| formula | space group | system | theory | result |
|---|---|---|---|---|
| SrCoSi | P4/nmm | (100) surface | ML-r²SCAN+rVV10 | surface energy γ 1.20 J/m² |
| intermetallic ScZn | Pm-3m | - | ML-r2SCAN meta-GGA | resistivity ρ at 300 K 21.1 μΩ·cm |